Surrogate-model predictions

According to ML-predicted r²SCAN+rVV10, rhombohedral Sr2NBr(0001)/orthorhombic InVO4(010) has an ideal work of separation of 1.04 J/m². According to ML-predicted r²SCAN+rVV10, cubic ScSb(100)/α-Th(100) has an ideal work of separation of 1.67 J/m².